compound & method & remark & Young's modulus (Y) [GPa] \\
\hline
amorphous Hf53Ti47 oxynitride with 42% N & ML-r²SCAN+rVV10 & a learned potential made the glass & 160 \\